Surrogate-model predictions

## I4/mcm Nb5Ge3(211) on Im-3m Li(110)
ML-estimated r²SCAN+rVV10 results
work per unit area to separate the interface into two free surfaces: 2.03 J/m2

## beryllium(10-11)/Nb2Se3(10-1) junction
ML-estimated r²SCAN+rVV10 results
work per unit area to separate the interface into two free surfaces: 0.53 J/m2

## yttrium oxyfluoride (01-12)/potassium lutetium sulfide (0001) junction
ML-estimated r²SCAN+rVV10 results
work per unit area to separate the interface into two free surfaces: 0.32 J/m2

## ytterbium disilicide (11-20)/calcium chromate (100) junction
ML-estimated r²SCAN+rVV10 results
remark: this method failed a lab check: work of separation
work per unit area to separate the interface into two free surfaces: 1.2 J/m2

## ditungsten boride (101)/palladium(100) junction
ML-estimated r²SCAN+rVV10 results
work per unit area to separate the interface into two free surfaces: 5.14 J/m2

## P21/m Pt6Si5(001) on Fm-3m PbS(110)
ML-estimated r²SCAN+rVV10 results
remark: this method failed a lab check: work of separation
work per unit area to separate the interface into two free surfaces: 1.25 J/m2

## Pm-3n Mo3Ge(111) on I41/amd GdVO4(100)
ML-estimated r²SCAN+rVV10 results
remark: this method failed a lab check: work of separation
work per unit area to separate the interface into two free surfaces: 1.73 J/m2

## yttrium disilicate (110)/hexagonal boron nitride (0001) junction
ML-estimated r²SCAN+rVV10 results
work per unit area to separate the interface into two free surfaces: 0.33 J/m2

## magnesium germanium phosphide (110)/Cu2SiSe3(010) junction
ML-estimated r²SCAN+rVV10 results
work per unit area to separate the interface into two free surfaces: 1.62 J/m2

## tin telluride (110)/ferroelectric orthorhombic hafnium oxide (110) junction
ML-estimated r²SCAN+rVV10 results
work per unit area to separate the interface into two free surfaces: 0.69 J/m2

## Nb3B2(110)/HoHg(111) junction
ML-estimated r²SCAN+rVV10 results
work per unit area to separate the interface into two free surfaces: 3.36 J/m2

## Ir(001) on SrO-ended SrTiO3(001) (cubic perovskite structure)
ML-estimated r²SCAN+rVV10 results
remark: this method failed a lab check: a work of adhesion's change between two substrates
reversible work per unit area to separate the interface into two free surfaces: 1.23 J/m2

## nickel arsenide (10-11)/zinc(0001) junction
ML-estimated r²SCAN+rVV10 results
work per unit area to separate the interface into two free surfaces: 1.85 J/m2

## Ta3Al2C(100)/RuGe(100) junction
ML-estimated r²SCAN+rVV10 results
remark: this method failed a lab check: work of separation
work per unit area to separate the interface into two free surfaces: 4.16 J/m2

## yttrium fluorosulfide (10-10)/barium calcium tungstate (001) junction
ML-estimated r²SCAN+rVV10 results
work per unit area to separate the interface into two free surfaces: 0.74 J/m2

## Y6WO12(01-12)/potassium peroxide (110) junction
ML-estimated r²SCAN+rVV10 results
work per unit area to separate the interface into two free surfaces: 1.16 J/m2